* Sc<sub>6</sub>Ge<sub>2</sub>BiTe<sub>3</sub> (space group C2/m, #12): ML-PBEsol estimated bandgap 0.0 eV
* tantalum sulfide Ta<sub>7</sub>S<sub>8</sub> (space group C2/m, #12): ML-r²SCAN estimated bandgap 0.0 eV
* Co2Cd3Br10 (space group R3m): ML-r²SCAN+rVV10 estimated bandgap 1.6 eV
* La2Pt7Al3 (space group P2/m): ML-r²SCAN estimated bandgap 0.0 eV
* calcium palladium oxide Ca<sub>2</sub>PdO<sub>4</sub> (space group P-62m, #189): ML-r²SCAN estimated bandgap 1.1 eV
* Mn2NbO4 (space group Cmmm): ML-r²SCAN+U estimated bandgap 1.0 eV
* intermetallic HfIn<sub>3</sub>CuPd<sub>2</sub> (space group Pmn2<sub>1</sub>, #31): ML-r²SCAN estimated bandgap 0.0 eV
* barium cadmium phosphide Ba<sub>3</sub>Cd<sub>2</sub>P<sub>4</sub> (space group P-3m1, #164): ML-r²SCAN+rVV10 estimated bandgap 0.1 eV